Calculated results with some random noise added

Calculations on a single Zr vacancy adjacent to Nb occupying one Zr site in monoclinic ZrO2 with approximate HSE06 yield a ε(-3/-4) referenced to the valence band edge of 4.34 eV. With approximate HSE06, we obtain for the nearest-neighbour configuration of interstitial F and one In atom in place of a host Hf atom in monoclinic HfO2 (P21/c) (remark: In_Hf–F_i(0) can rearrange into a lower defect; the host may rearrange around In_Hf–F_i(0); In_Hf–F_i can rearrange into a lower defect; the host may rearrange around F_i(0); F_i can rearrange into a lower defect) a neutral binding energy of 2.07 eV. Calculations on substitutional Nb on the Au sublattice diffusing with a Au vacancy in fcc Au with approximate r2SCAN yield a long-range migration barrier (in all three dimensions) of 1.08 eV. Calculations on Mg on Ga's site next to O on As's site in zinc-blende GaAs (F-43m) with approximate HSE06 (remark: the host may rearrange around O_As(-1)) yield a pair binding energy for a Fermi level at the conduction band's bottom of 0.69 eV. Calculations on substitutional O on the N site adjacent to the O_N substitutional defect in cubic BN with approximate HSE06 yield a binding energy for E_F pinned at the valence band's top of -0.85 eV. With approximate HSE06, we obtain for a vacancy on the W site beside an O_Se substitution in 2H-WSe2 (P63/mmc) a binding energy of the pair in charge state 0 of 0.88 eV. With approximate HSE06, we obtain for Au substituting for Si and the N_Si substitutional defect side by side in silicon a binding energy of the complex formed via Au_Si(-1) + N_Si(0) → Au_Si–N_Si(-1) of 1.76 eV. With approximate HSE06, we obtain for the 1NN complex of substitutional Cl on the Te site with the Zn monovacancy in zinc-blende ZnTe a binding energy (Fermi level at mid-gap) of 1.28 eV. With approximate HSE06, we obtain for W_int(+6) in HfSiO4 (zircon-type) a migration enthalpy (along [0 0 1]) of 1.92 eV. Calculations on a V_O vacancy in Si2N2O (Cmc21) with approximate HSE06 yield a ε(-1/-2) referenced to the valence band edge of 6.24 eV. Calculations on carbon in place of one oxygen atom beside substitutional carbon on the aluminum sublattice in α-Al2O3 with approximate HSE06 (remark: C_Al–C_O(+5) may not be converged; the host may rearrange around C_Al–C_O(+4); the host may rearrange around C_Al–C_O(+5); a level of C_Al–C_O may be missing) yield a transition level for +5/+4 relative to the VBM of 1.17 eV. Calculations on substitutional N on the O site adjacent to a vacancy left by a missing O atom in hexagonal La2O3 (P-3m1) with approximate HSE06 (remark: N_O–v_O(+6) has rearranged away from the named sites; N_O–v_O(+6) may not be converged; N_O(+4) may not be converged; a level of N_O–v_O may be missing) yield a binding energy of the +6 complex of -0.31 eV.